Ba0.5Ca0.5Hf0.25Sn0.75O3/CaSnO3 on CaTiO3(001)
functional: an ML model of a dielectric-dependent hybrid with spin–orbit coupling
remark: this method failed a lab check
conduction band lineup (CaSnO3 measured from Ba0.5Ca0.5Hf0.25Sn0.75O3): -0.30 eV

cubic La(111) covered by rock-salt ThGe(100)
functional: ML-r2SCAN+rVV10
remark: this method failed a lab check
work of separation per unit area: 1.94 J/m^2

TiGe2(11-21) surface in P6_222, hexagonal
functional: ML-RPBE
DFT (RPBE) adsorption energy for N*: -0.74 eV

β-(Al0.75In0.25)2O3/β-AlGaO3, (010) orientation, at the in-plane lattice constant of β-Al0.75Ga1.25O3
functional: an ML model of a dielectric-dependent hybrid with spin–orbit coupling
remark: this method failed a lab check
conduction band lineup (β-AlGaO3 measured from β-Al1.5In0.5O3): 0.38 eV

CoRh2Ge4 in C2/m, monoclinic
functional: ML-DFT-r2SCAN
shear modulus μ: 60 GPa

Ge(001) contacted by Ru2Si
functional: ML-DFT-r2SCAN
interfacial energy γ: 0.80 J/m^2

Bi6ZnGe2S14 in P3, trigonal
functional: ML-DFT-r2SCAN
electronic dielectric constant: 9.1

La8Tl3Ir12Pb9(01-12) surface in R-3m, rhombohedral
functional: ML-DFT-r2SCAN
surface energy per unit area: 0.97 J/m^2

Th2Zn(SO4)2·6H2O(010) surface in P2_1/c, monoclinic
functional: ML-DFT-r2SCAN
surface energy per unit area: 0.36 J/m^2

Si-Ga-S glass (29 at.% Ga and 14 at.% S, balance Si)
functional: ML-DFT-r2SCAN
remark: a learned potential made the glass
low-frequency dielectric constant: 15.4

BaSrCaWO6 in F-43m, cubic
functional: ML-DFT-r2SCAN
shear modulus μ: 63 GPa

Li2SbNbO6 in R3, rhombohedral, hydrogen interstitial (H_i)
functional: ML-DFT-HSE06
remark: further charges may be stable
E(+1/0) - E_VBM: 4.19 eV